Estimated by a model fitted to DFT

Within ML-estimated r2SCAN+rVV10, I-42m Cu2ZnSiTe4(103) on I-42m Cu2CdSiTe4(103) is found to have a separation work of 1.2 J m⁻².

TbMg(111) on praseodymium dihydride (111) was studied in ML-estimated r2SCAN+rVV10, where its separation work equals 1.5 J m⁻².

iron rhodium (100) on Cu₃Al(021) was studied in ML-estimated r2SCAN+rVV10, where its separation work equals 3.4 J m⁻².

V₃B₂(100) on titanium disilicide (001) [Cmcm] was studied in ML-estimated r2SCAN+rVV10, where its separation work equals 4.5 J m⁻².

Within ML-estimated r2SCAN+rVV10, R-3m RbTmO2(10-14) on P-43m Cu3VS4(110) is found to have a separation work of 1 J m⁻².

I4/mmm BaO2(001) on Fm-3m PbS(100) was studied in ML-estimated r2SCAN+rVV10, where its separation work equals 0.4 J m⁻².

Within ML-estimated r2SCAN+rVV10, Sr₃BiN(110) on CuBSe₂(101) is found to have a separation work of 1.5 J m⁻².

Within ML-estimated r2SCAN+rVV10, cesium(110) on Nb₅N₆(101̄0) is found to have a separation work of 1 J m⁻².